| Compound | Space group | Method | Remark | Result |
|---|---|---|---|---|
| P5H5NTe3SZn | P2_1/c | ML-r²SCAN+rVV10 | - | 13 component of the elastic stiffness tensor in Voigt notation 9 GPa |
| amorphous Hf65K35 oxide | - | ML-r²SCAN with HSE06's shift | a learned potential made the glass; this method failed a lab check | index of refraction at 633 nm 1.89 |